Neural-network predictions for known or invented materials:

When the (101) facet of Sr2PN3 (Cmce, No. 64) (from the bulk band edges) is calculated with ML-r2SCAN meta-GGA, the ionization potential (IP) is 2.7 eV.
We ran ML-r2SCAN meta-GGA on slaked lime (P212121, No. 19) and found that its CBM effective mass is 0.5 m0.
When NiSi2 in contact with ZnO(10-10) is calculated with ML-r2SCAN with HSE06 band edges (remark: this method failed a lab check), the Ec − EF at the interface is -0.1 eV.
When silver chromium disulfide (R3m, No. 160) is calculated with ML-r2SCAN and PBEsol+U, the high-frequency relative permittivity is 12.
When Ti2Rh2Ir7 (P-6m2, No. 187) is calculated with ML-r2SCAN meta-GGA, the shear elastic modulus is 163 GPa.
When Pb2Mn3O8 (R-3m, No. 166) (300 K) is calculated with ML-r2SCAN+rVV10, the lattice thermal conductivity κl in the absence of isotopic disorder is 7 W/mK.
When Sb4As3P (Pmm2, No. 25) is calculated with ML-r2SCAN meta-GGA, the formation energy is 0.1 eV/atom.
When the GaP0.0625As0.9375/InP0.875As0.125 heterojunction, strained to Al0.8125Ga0.1875As (001) is calculated with ML-HSE06 + SOC (remark: this method failed a lab check), the conduction band offset ΔEc (positive if lower in GaAs0.9375P0.0625) is -0.2 eV.